triclinic Tl2Ba2Zn11Sb2F34 (space group P-1, triclinic) / ML-DFT-r2SCAN / lattice contribution to the thermal conductivity at 300 K (directional average, single isotope per element, r2SCAN + BTE): 0.85 W m-1 K-1
trigonal BaMg2Cl6 (space group P-31m, trigonal) / ML-r2SCAN+rVV10 / lattice contribution to the thermal conductivity at 300 K (directional average, single isotope per element, r2SCAN + BTE): 1.55 W m-1 K-1
Cs2AuBi (space group Cmme), at 300 K / ML-DFT-r2SCAN / κ_L (isotopically pure): 0.35 W m-1 K-1
tetragonal CeCa2H7 (space group P41212, tetragonal), 300 K / ML-DFT-r2SCAN / κ_L (isotopically pure): 6.0 W m-1 K-1
orthorhombic Rb2MgAuAs (space group Cmcm, orthorhombic), 300 K / ML-DFT-r2SCAN / κ_L (isotopically pure): 0.74 W m-1 K-1
SrZnGe2P4 (space group I-4), at 300 K / ML-DFT-r2SCAN / κ_L (isotopically pure): 1.97 W m-1 K-1
orthorhombic Pb3CuFe2O8 (space group Pmm2, orthorhombic), 300 K / ML-r2SCAN+U / κ_L (isotopically pure): 1.94 W m-1 K-1
CaPt(BO3)2 (space group R-3), at 300 K / ML-DFT-r2SCAN / κ_L (isotopically pure): 16.1 W m-1 K-1
orthorhombic Bi2CaGeO6 (space group Pbcn, orthorhombic), 300 K / ML-DFT-r2SCAN / κ_L (isotopically pure): 1.34 W m-1 K-1
trigonal Ca2ZrGa8S16 (space group P-3m1, trigonal), temperature: 300 / ML-r2SCAN+rVV10 / lattice contribution to the thermal conductivity at 300 K (directional average, single isotope per element, r2SCAN + BTE): 4.8 W m-1 K-1
Nd2TiO5 (space group Pnma), temperature: 300 / ML-DFT-r2SCAN / lattice contribution to the thermal conductivity at 300 K (directional average, single isotope per element, r2SCAN + BTE): 5.5 W m-1 K-1
monoclinic RbTl2LaSeS2 (space group P21/m, monoclinic), temperature: 300 / ML-r2SCAN+rVV10 / lattice contribution to the thermal conductivity at 300 K (directional average, single isotope per element, r2SCAN + BTE): 0.73 W m-1 K-1
trigonal TeS2 (tellurium disulfide) (space group P-3m1, trigonal), temperature: 300 / ML-r2SCAN+rVV10 / lattice contribution to the thermal conductivity at 300 K (directional average, single isotope per element, r2SCAN + BTE): 3.6 W m-1 K-1
NaBeP (space group Pmc21) / ML-r2SCAN+rVV10 / lattice contribution to the thermal conductivity at 300 K (directional average, single isotope per element, r2SCAN + BTE): 7.5 W m-1 K-1
monoclinic BaCdF4 (space group C2/c, monoclinic), 300 K / ML-r2SCAN+rVV10 / κ_L (isotopically pure): 1.85 W m-1 K-1
tetragonal KMnSb (space group P4/nmm, tetragonal), 300 K / ML-r2SCAN+rVV10 / κ_L (isotopically pure): 4.0 W m-1 K-1
Gd2H2I3Br (space group P21), at 300 K / ML-r2SCAN+rVV10 / κ_L (isotopically pure): 1.80 W m-1 K-1
GdF3 (space group Pnma), at 300 K / ML-DFT-r2SCAN / κ_L (isotopically pure): 3.9 W m-1 K-1
tetragonal HfTh4TiO12 (space group P-421m, tetragonal), temperature: 300 / ML-DFT-r2SCAN / lattice contribution to the thermal conductivity at 300 K (directional average, single isotope per element, r2SCAN + BTE): 3.2 W m-1 K-1
cubic Ac2Sn2O7 (space group Fd-3m, cubic), temperature: 300 / ML-DFT-r2SCAN / lattice contribution to the thermal conductivity at 300 K (directional average, single isotope per element, r2SCAN + BTE): 6.2 W m-1 K-1
tetragonal Ra2Mg2Cu3HgO8 (space group P4/mmm, tetragonal), 300 K / ML-DFT-r2SCAN / κ_L (isotopically pure): 3.4 W m-1 K-1
rhombohedral YNdO3 (space group R32, rhombohedral), temperature: 300 / ML-DFT-r2SCAN / lattice contribution to the thermal conductivity at 300 K (directional average, single isotope per element, r2SCAN + BTE): 6.6 W m-1 K-1
Y2Te3 (space group Imma), at 300 K / ML-r2SCAN+rVV10 / κ_L (isotopically pure): 3.5 W m-1 K-1
trigonal CdTh2O6 (space group P-31m, trigonal), 300 K / ML-r2SCAN+U / κ_L (isotopically pure): 3.6 W m-1 K-1
Ag2ZnGeS4 (space group I-4), at 300 K / ML-DFT-r2SCAN / κ_L (isotopically pure): 0.70 W m-1 K-1
tetragonal Rb2Cu2TiS4 (space group P42/mcm, tetragonal) / ML-DFT-r2SCAN / lattice contribution to the thermal conductivity at 300 K (directional average, single isotope per element, r2SCAN + BTE): 1.88 W m-1 K-1
orthorhombic K3RbLi2F12 (space group Fmm2, orthorhombic), 300 K / ML-r2SCAN+U / κ_L (isotopically pure): 0.90 W m-1 K-1
cubic La4Zn2Fe3P4O21 (space group I213, cubic), 300 K / ML-DFT-r2SCAN / κ_L (isotopically pure): 1.47 W m-1 K-1
BaLu2ZnO5 (space group Pnma), at 300 K / ML-DFT-r2SCAN / κ_L (isotopically pure): 4.0 W m-1 K-1
MgZrSe3 (space group R3c), at 300 K / ML-r2SCAN+rVV10 / κ_L (isotopically pure): 3.4 W m-1 K-1
tetragonal BeSi5As2 (space group P-4m2, tetragonal) / ML-r2SCAN+rVV10 / lattice contribution to the thermal conductivity at 300 K (directional average, single isotope per element, r2SCAN + BTE): 76 W m-1 K-1
cubic Sr2HfSiO6 (space group Fm-3m, cubic), temperature: 300 / ML-DFT-r2SCAN / lattice contribution to the thermal conductivity at 300 K (directional average, single isotope per element, r2SCAN + BTE): 9.7 W m-1 K-1